Ca2GeO4 [Pnma], Al on Ge's site | ML-DD-RSH-CAM (remark: further charges may be stable) | (0/1-) defect level above the top of the valence band: 3.23 eV
AgPTe [Pnma], (011) surface, from the bulk band edges | ML-r2SCAN | E_vac − E_VBM: 4.94 eV
CaAl2P2Te [R3m], P vacancy defect (VP) | ML-HSE06 (remark: further charges may be stable) | (0/1-) defect level above the top of the valence band: 1.03 eV
Fm-3m BaSe(100) on R-3m Bi2Te3(0001) | ML-r2SCAN+rVV10 with HSE06 band edges | ΔE_v (BaSe relative to Bi2Te3): 0.20 eV